Estimated by a model fitted to DFT

| crystal | case | functional | binding energy of the 0 complex [eV] |
|---|---|---|---|
| monoclinic HfO2 | one Lu atom in place of a host Hf atom immediately neighbouring the Na_i defect | estimated HSE06 | 0.33 |